Predictions of a model fitted to DFT (not calculations):

Compound  Space group  Theory  E_f [eV per atom]
LiCoAs  No. 129  ML-r2SCAN meta-GGA  -0.5
K8Zn11CS16  No. 5  ML-r2SCAN meta-GGA  -1.0
NiSn4Ge6Te12  P-6c2  ML-r2SCAN+rVV10  -0.1
Ta2NbNi  No. 38  ML-r2SCAN meta-GGA  -0.1
Ca12Ga2Se3N8  No. 143  ML-r2SCAN+rVV10  -1.3
Ba6Sr21O26  Fm-3m  ML-DFT (PBEsol)  -2.7
HfAs  I4/m  ML-r2SCAN meta-GGA  -1.0
Mg2AlIn3Ag2Pt3  No. 8  ML-r2SCAN meta-GGA  -0.5